# Surrogate-model predictions

Calculations on Fm-3m Pt(100) on Amm2 KNbO3(100) with ML-r2SCAN+rVV10 with HSE06 band edges (remark: this method failed a lab check) yield an n-type Schottky barrier of 0.27 eV.